A machine-learned model estimated all of the following values to approximate the stated functional; they are not calculations or measurements. Some random noise has been added.

The ML-r2SCAN data give the segregation energy (dopant energy at the best interface site minus that inside the semiconductor) for interstitial Al sitting between the TaSi2 film and the Ge(111) surface (remark: an idealized interface) as -2.8 eV.
This section concerns the VIr3/Ge(001) interface with the C interstitial (remark: an idealized interface), whose segregation energy in ML-r2SCAN is -3.3 eV.
The table lists the ML-r2SCAN segregation energy (dopant energy at the best interface site minus that inside the semiconductor) for Hf at an interstitial site sitting between the NiGe film and the Si(001) surface (remark: an idealized interface) as about -2.8 eV.
The ML-r2SCAN functional places the segregation energy (dopant energy at the best interface site minus that inside the semiconductor) for the Pd_i defect at the interface of Si(110) with an overlayer of Hf (hcp) (remark: an idealized interface) at -1.94 eV.
For the solute segregation energy (energy with the dopant at its preferred interface site less that with it in the semiconductor) of As on a host lattice site sitting between the Pd5B2 film and the Si(001) surface (remark: an idealized interface), ML-r2SCAN yields -1.2 eV.
We consider substitutional Te at an interface site in the La/Ge(110) stack (remark: an idealized interface), for which the ML-r2SCAN interfacial segregation energy is -3.28 eV.
For interstitial Fe at the plane of contact between PtSn and Si(111) (remark: an idealized interface), we find the ML-r2SCAN energy of segregation (dopant at the optimal interface site minus dopant in the semiconductor) to be -1.7 eV.
The ML-r2SCAN value of the bulk-to-interface segregation energy for the N_i defect at the buried interface of Sc-covered Ge(111) (remark: an idealized interface) is -4.59 eV.
[ML-r2SCAN] The interfacial segregation energy for substitutional N on the Si site at the SiGe(001) face beneath a layer of Ag (remark: an idealized interface) is about -1.5 eV.
For the segregation energy (dopant energy at the best interface site minus that inside the semiconductor) of amorphous SiO1.22N0.52 on SiGe(001) with an interstitial B atom at the interface (remark: an idealized interface; a learned potential made the glass), ML-r2SCAN yields about -4.6 eV.
Result for Sn on the Si sublattice at the buried interface of K (bcc)-covered Si(001) (remark: an idealized interface), ML-r2SCAN level, bulk-to-interface transfer energy (dopant energy at the best interface site minus that in the semiconductor): -0.9 eV.
